## Ca2Sn3Si3O11 (P-6, no. 174)
ML-r2SCAN results
optical dielectric constant: 3.6

## In2Sn2Ge2O11 (P-1)
ML-r2SCAN results
optical dielectric constant: 3.9

## TlRuO3 (R-3, no. 148)
ML-HSE06 results
optical dielectric constant: 9

## LuScAlTlFe2O9 (P1, no. 1)
ML-HSE06 results
optical dielectric constant: 4.7

## Sr3SbBO3 (P-1)
ML-HSE06 results
optical dielectric constant: 4.6

## Ge2GaAsO6 (R3, no. 146)
ML-HSE06 results
optical dielectric constant: 3.7

## Si7Ge2C9 (Cc, no. 9)
ML-r2SCAN results
optical dielectric constant: 6.8

## In5SnIrSi2O8S (I4, no. 79)
ML-r2SCANh results
optical dielectric constant: 6.2